Estimates, from a fitted model

For each compound: ML-estimated volume per atom [Å³]; ML-estimated bulk modulus [gigapascals]; ML-estimated formation enthalpy [eV per atom]; ML-estimated coefficient of linear thermal expansion [10⁻⁶/K]
Rb2TeH6SeO10 | 13.04 26.5 -1.26 27.2
Y4Ni7Si6 | 15.46 132 -0.82 11.7
Sr3Cu5Si9O26 | 12.46 82 -2.70 6.9
Mg41Pt8 | 20.1 58 -0.34 19.6
NiAg2Ge | 14.98 118 0.00 18.0
MnCo(AsO4)(OH) | 11.46 79 -1.57 9.9
Sr5Al2I16 | 41.8 15.3 -1.60 31.2
Be2SeS (I-42d) | 15.67 98 -1.07 7.0
orthorhombic BaCuH6O6 (Pnnn) | 9.88 36.1 -1.32 18.2
Co9S2 | 11.78 169 -0.13 12.1
HfAuMo | 17.84 186 -0.37 8.0
Mg2SiGeN4 | 11.12 173 -1.10 4.7
Er2Ti2CuS2O14 | 12.39 86 -2.60 6.1
Rb4Ca4Dy2Se6O27 | 16.34 44.0 -2.09 18.1
Na3BiP1.9Nb0.1O8 | 13.16 55 -2.30 17.0
Au2CeMg | 21.9 78 -0.67 16.2
Ca6Si3SO7 | 15.53 88 -2.97 11.5
tetragonal NaCaAl3N4 (I4_1/a) | 12.03 130 -1.33 9.2
Na8In5H15 | 15.82 16.9 -0.14 36.0
InTe0.3Se0.7 | 30.0 31.3 -0.52 12.4
Ba2KOsO6 | 15.80 79 -2.19 16.6
Na4Co2O5 | 12.17 75 -1.54 19.7
SnH8C5SNBr3 | 15.29 10.4 -0.21 28.1
RbSr2Co2Si5HO15 | 12.98 80 -2.77 10.8
SrTa3FeGeO12 (R-3) | 12.50 162 -2.76 5.5
Na2CaV3O9 | 14.11 46.2 -2.59 14.0
NaDy(WO4)2 | 12.57 115 -2.68 10.4
Mn3Al2Ge3O12 | 10.37 172 -2.44 6.3
Ag3Ge5SBrO | 21.3 44.8 -0.33 15.5
NaPNO3F3 | 13.36 17.7 -1.91 31.4
Sc6CuI10 | 32.4 24.9 -1.25 23.7
YAl2Pt | 18.55 115 -1.01 11.8